## Ca2Mg2Te3O (Pmn21)
an ML model of an optimally tuned hybrid with spin-orbit coupling results
estimated VBM–CBM gap: 3.37 eV

## orthorhombic Sr<sub>8</sub>Pd<sub>23</sub>NbO<sub>32</sub> (Imm2)
ML-HSE06 results
estimated VBM–CBM gap: 0.00 eV

## triclinic Mg<sub>3</sub>InV<sub>16</sub>Se<sub>36</sub> (P1)
ML-HSE06 results
estimated VBM–CBM gap: 0.71 eV

## trigonal Na<sub>4</sub>Y<sub>3</sub>PuS<sub>8</sub> (P3m1)
ML-HSE06 results
estimated VBM–CBM gap: 2.44 eV

## monoclinic KYTeS (P2<sub>1</sub>/c)
ML-HSE06 results
estimated VBM–CBM gap: 2.10 eV

## trigonal Bi<sub>2</sub>AlScO<sub>6</sub> (P312)
ML-G0W0 with spin-orbit coupling results
estimated VBM–CBM gap: 3.54 eV

## orthorhombic Rb<sub>5</sub>SbH<sub>2</sub> (Cmmm)
ML-HSE06 results
estimated VBM–CBM gap: 1.25 eV

## SrY2O4 (Pnma)
ML-DD-RSH-CAM with spin-orbit coupling results
estimated VBM–CBM gap: 6.78 eV

## trigonal La<sub>12</sub>BiCd<sub>3</sub>Al<sub>5</sub>Se<sub>27</sub> (P3)
ML-HSE06 results
estimated VBM–CBM gap: 1.99 eV

## Nd2CdS2Se2 (P42/nmc)
ML-HSE06 results
remark: 4f levels left out
estimated VBM–CBM gap: 1.92 eV

## orthorhombic La<sub>3</sub>Po<sub>4</sub>Br (Pnma)
ML-HSE06 results
estimated VBM–CBM gap: 0.89 eV

## triclinic AgZr<sub>8</sub>W<sub>3</sub>O<sub>30</sub>(O<sub>2</sub>) (P1)
ML-HSE06 results
estimated VBM–CBM gap: 1.81 eV

## monoclinic Ca<sub>4</sub>CdBiO<sub>4</sub>F<sub>3</sub> (P2<sub>1</sub>/c)
ML-GW (G0W0@r²SCAN) results
estimated VBM–CBM gap: 2.07 eV

## orthorhombic H<sub>40</sub>C<sub>20</sub>SN<sub>2</sub>O<sub>8</sub> (C222<sub>1</sub>)
ML-GW (G0W0@r²SCAN) results
estimated VBM–CBM gap: 7.83 eV

## tetragonal CuGa<sub>2</sub>AsTe<sub>2</sub> (I-4m2)
ML-HSE06 results
estimated VBM–CBM gap: 0.93 eV

## Ag2BiSbS4 (Imma)
ML-HSE06+D3 results
estimated VBM–CBM gap: 0.60 eV